Estimates, from a fitted model

For each compound: ML-estimated electrical resistivity [μΩ cm]; ML-estimated volume per atom V₀ [Å³]
CdSbPt5 | 33.4 16.67
W₂RuN | 42.8 12.31
HfEu₃Sb₅ (space group P6₃/mcm) | 185 28.2
Mg23Y6C | 62 24.4
W0.94Re0.06 | 10.8 15.70
CsSe₂Rh₂ | 185 23.9
Ni₂As | 66 12.21
Mg₂Sc | 36.8 23.2
Ag₉Mg₃Eu₂As₇ (space group P6̄) | 116 20.3
Pd₂BaSb₂ | 30.7 24.1
InTaVC | 36.9 14.36
Pb₂Ru₂Ba | 127 25.0
Sn₁₃Pt₄Ca₃ | 48.2 23.5
H₂Pt₃ | 21.0 10.28
CeGePt₃ | 106 18.47
CrEr₃EuSb₃P₃ | 214 23.0
Y5SnS5 | 91 24.2
NbCrAs | 283 14.86
WCo₇ | 34.8 11.39
Hf4Rh2N | 218 16.33
FeNb₂B₁₀ | 42.1 8.18
AlTa₂N | 43.5 13.61
NiCo₅B₂ | 48.9 9.40
CuFe₂Se₄ | 426 18.63
GdYb | 72 38.3
SeSb | 139 27.4
OsInTiTa | 73 16.91
EuInPd0.9Be0.1 | 47.9 23.6
V₁₂N₅ | 45.1 10.75
B₂AlPt₂Ru | 81 11.67
Ni₂InY | 33.7 17.39
NdMn₁.₇Zn₀.₃ | 200 20.0